Estimated by a model fitted to DFT

polar orthorhombic HfO2 (space group Pca21), Br on O's site next to a vacancy of O | surrogate HSE06 (remark: shallow levels aren't counted) | transition level above valence band (+1/-1): 5.03 eV